Wherever a method is named below, the value is a machine-learned estimate of what it would give, not a calculation or measurement. Some random noise has been added.

Within ML-HSE06, the total binding energy (energy released on assembling the neutral cluster from isolated neutral defects) for a cluster of one Sn and one S substituted next to a vacancy in germanium comes to 3.1 eV.
For reference, the ML-HSE06 complex binding energy (sum of the two neutral formation energies minus that of the neutral pair) for O on the Si sublattice as a nearest neighbour of Pt substituting for Ge in SiGe (F-43m) is about 1.7 eV.
Next is the 1NN complex of C occupying one Ge site with Pd on the Si sublattice in SiGe (F-43m), where ML-HSE06 puts the binding energy (drop in energy from two distant neutral defects to one neutral pair) at 0.6 eV.
For the nearest-neighbour pair of substitutional Cu on the Si site and a single O atom replacing Ge in SiGe, ordered as zinc blende (the real alloy is random), the ML-HSE06 pair binding energy (neutral charge states, negative if unbound) is 1.6 eV.
Checked the ML-HSE06 complex binding energy (sum of the two neutral formation energies minus that of the neutral pair) for Ta occupying one Si site adjacent to an extra Hf atom between lattice sites in Si (Fd-3m) and got 1.8 eV.
What does ML-HSE06 give for the interstitial detachment energy (cost of moving the added interstitial far from the cluster, all species neutral) of an extra O atom between lattice sites held at the InV complex in silicon? about 1.94 eV.
ML-HSE06 neutral binding energy (referenced to the two isolated neutral defects, positive if pairing is favoured) for a substitutional F atom and a substitutional Co atom side by side in silicon: about 1.9 eV.
ML-HSE06 | a single Sb atom replacing Ge next to Y at a site normally held by Si in SiGe | pair stabilization energy (energy saved by combining two neutral defects into a neutral complex) | 2.4 eV
In the ML-HSE06 description of a pair of adjacent defects in germanium comprising a single Hf interstitial and Li on the Ge sublattice, the pair stabilization energy (energy saved by combining two neutral defects into a neutral complex) is about 2.74 eV.
Here the neutral-state binding energy for the 1NN complex of a single Br atom replacing Si with Mo substituting for Si in silicon is given by ML-HSE06 as 1.8 eV.
